These calculated values have been blurred a little, so none is exact

[approximate HSE06] wurtzite AlN (P63mc), Y on Al's site next to a vacancy of Al (remark: Y_Al–v_Al can rearrange into a lower defect): (-1/-2) thermodynamic transition level above the valence band edge = 2.39 eV
[approximate HSE06] HfO2 (Pca21), Sc on Hf's site next to Zr on Hf's site: (0/-1) thermodynamic transition level above the valence band edge = 0.34 eV
[approximate HSE06] alpha-quartz SiO2 (P3221), B_Si–K_i: (+1/0) thermodynamic transition level below the conduction band edge = 7.11 eV
[approximate HSE06] 4H-SiC, C_i–N_i (remark: N_i can rearrange into a lower defect): binding energy ((C_i-N_i)^{+1} from C_i^{+1} + N_i^{0}, positive = bound) = 4.43 eV
[approximate HSE06] Ga1 In1 O4 Zn1 (P2/m), F_O–H_i, ordered alloy structure: binding energy ((F_O-H_i)^{+2} from F_O^{+1} + H_i^{+1}, positive = bound) = 0.11 eV
[approximate HSE06] monoclinic ZrO2, C_O–Ge_Zr (remark: the host may rearrange around C_O–Ge_Zr(+6); C_O–Ge_Zr(+6) may not be converged): (+6/+4) thermodynamic transition level above the valence band edge = 2.4 eV
[approximate HSE06] cuprite (Cu2O), Zn_Cu–Zn_Cu: (+2/+1) thermodynamic transition level above the valence band edge = 1.08 eV
[approximate HSE06] Si-I, Sb_Si–Se_Si: (+2/+1) thermodynamic transition level above the valence band edge = 0.28 eV
[approximate r2SCAN] Al5 O12 Y3 (Ia-3d), S interstitial migration, garnet, q=-2 (remark: r2SCAN's barrier changed by +0.52 eV from the smaller supercell to the larger, so it may not be converged in the cell's size; In r2SCAN a form with the displaced host atom further from the guest, or the host further rearranged, lies up to 0.4 eV below the lowest compact form): migration barrier along [1 -1 -1] = 2.28 eV
[approximate HSE06] C (Fd-3m), Al_C–P_C: (0/-2) thermodynamic transition level above the valence band edge = 5.44 eV
[approximate r2SCAN] O3 Y2 (Ia-3), Ta interstitial migration, bixbyite, q=+2, unpaired electrons: 3 (remark: If the spin changes on the way, to 1 unpaired electrons, the barrier in r2SCAN could be as low as 2.12 eV; If the spin changes on the way, to 1 unpaired electrons, the barrier in HSE06 could be as low as 2.26 eV): E_m (3D) = 2.33 eV
[approximate r2SCAN] In1 P1 (F-43m), diffusion of P-site As via P vacancies, zinc-blende, q=+1: E_m (3D) = 2.47 eV